ML-DFT (r2SCAN) predicts that YAgAu₂ (space group Pmmn, no. 59) has a plasma frequency of 5.05 eV.
ML-DFT (r2SCAN) gives Ba2Pt4Zn3Ge (space group P-4m2) a plasma frequency of 3.84 eV.
ML-DFT (r2SCAN) predicts that KHf₂TiN₄ (space group R3m, no. 160) has a plasma frequency of 3.10 eV.
ML-r2SCAN+rVV10 predicts that La₆SbAs₃PS (space group P6̄2m, no. 189) has a plasma frequency of 2.69 eV.
ML-DFT (r2SCAN) predicts that Ti2NbMoB8 (space group P6/mmm) has a plasma frequency of 6.08 eV.
ML-DFT (r2SCAN) gives Mn₂Pt₉Ti (space group P4/mmm, no. 123) a plasma frequency of 4.30 eV.
ML-DFT (r2SCAN) predicts that CaZn₂In₂Rh₂ (space group Pmm2, no. 25) has a r2SCAN plasma frequency of 4.61 eV.
ML-DFT (r2SCAN) gives Sm2Sc4In2Te7 (space group Pmn21) a plasma frequency of 2.06 eV.